Formula & Symmetry & Case & Functional & Remark & Transition level above valence band (+1/0) [eV] \\
\hline
CdAs2O6 & C2/m & As vacancy & ML-HSE06 & further charges may be stable & 1.46 \\
Mg3OSe2 & Cc & F on Se's site & ML-HSE06 & further charges may be stable & 3.17 \\
BaTiO3 (barium metatitanate) & R3m & Eu substituting for Ba (EuBa) & ML-HSE06 & further charges may be stable & 2.24 \\
BaMg2As2 & P-3m1 & O substituting for As (OAs) & ML-HSE06 & further charges may be stable & 1.49 \\
Ag2MgSiSe4 & I-4 & Si vacancy (VSi) & ML-HSE06 & further charges may be stable & 0.75 \\
Ca2O(OH)2 & P-3m1 & interstitial O (O_i) & ML-r2SCAN with HSE06 band edges & further charges may be stable & 0.98 \\
FeS2 (ferrous disulfide) & Pnnm & Cl substituting for S (ClS) & ML-r2SCAN with HSE06 band edges & further charges may be stable & 1.09 \\
Cd4Te3Se & Pmm2 & Cd antisite on the Se site (CdSe) & ML-r2SCAN with HSE06 band edges & further charges may be stable & 0.99 \\
ScVO4 (scandium orthovanadate) & I41/amd & interstitial H (H_i) & ML-r2SCAN with HSE06 band edges & further charges may be stable & 3.27 \\
Ca3Al4ZnN4O4 & P-1 & Al antisite on the Zn site (AlZn) & ML-r2SCAN with HSE06 band edges & further charges may be stable & 3.88 \\
B2O2S & P63/mmc & S vacancy (VS) & ML-HSE06 & further charges may be stable & 1.66 \\
SrGaGeN3 & P21 & N vacancy (VN) & ML-HSE06 & further charges may be stable & 2.71 \\